Formula, Theory, Electron barrier [eV]
Cu(001) on Ti-ended CaTiO3(010) (orthorhombic perovskite structure), ML-r2SCAN+rVV10 with HSE06 band edges, 0.37
interface between Al3Sc (111) and LaScO3 (100), ML-r2SCAN+rVV10 with HSE06 band edges, 1.80
Ir(001) on Ta2O5(110) (B-type pentoxide structure), ML-r2SCAN+rVV10 with HSE06 band edges, 2.11
interface between Pt3Sn (111) and AlF3 (10−10), ML-r2SCAN+rVV10 with HSE06 band edges, 2.71